Surrogate-model predictions

formula, method, remark, work of separation W_sep [J/m2]
tetragonal MnIr (110)/tetragonal WSi2 (001) interface, surrogate r2SCAN+rVV10, -, 4.32
tetragonal TiAl (110)/CaCu5-type YCo5 (11-21) interface, surrogate r2SCAN+rVV10, -, 4.03
Pm-3m SmRh(110) on Pbam Ca2SnO4(101), surrogate r2SCAN+rVV10, this method failed a lab check: work of separation, 1.85
Fm-3m Ir(100) on Fm-3m SnF3(100), surrogate r2SCAN+rVV10, this method failed a lab check: work of separation, 0.73
orthorhombic BaAg2 (121)/B2 HoHg (110) interface, surrogate r2SCAN+rVV10, -, 1.53
Pm-3m Fe4N(111) on Pmmn Cu3Al(100), surrogate r2SCAN+rVV10, -, 3.95
tetragonal Ta2Se (001)/TiO2 (112) (I41/amd) interface, surrogate r2SCAN+rVV10, this method failed a lab check: work of separation, 0.35
P42/mnm IrO2(100) on Pm-3m TmAu(110), surrogate r2SCAN+rVV10, -, 4.14
orthorhombic RuGa2 (001)/cubic RbF (100) interface, surrogate r2SCAN+rVV10, -, 0.41
face-centered cubic Al (110)/tetragonal ZnGeAs2 (110) interface, surrogate r2SCAN+rVV10, this method failed a lab check: work of separation, 1.24
cubic ZrRu (100)/hexagonal NiAs (10-11) interface, surrogate r2SCAN+rVV10, -, 3.77
CsCl-type TiRe (110)/fcc Cu (100) interface, surrogate r2SCAN+rVV10, -, 4.47
Im-3m W(110) on Cmcm SrSn(001), surrogate r2SCAN+rVV10, -, 2.03
tetragonal TiAl (101)/NaCl-type GdSb (100) interface, surrogate r2SCAN+rVV10, -, 2.06
NaCl-type InTe (111)/tetragonal WO3 (001) interface, surrogate r2SCAN+rVV10, this method failed a lab check: work of separation, 0.67
rhombohedral CdCN2 (01-12)/cubic KBr (110) interface, surrogate r2SCAN+rVV10, -, 0.36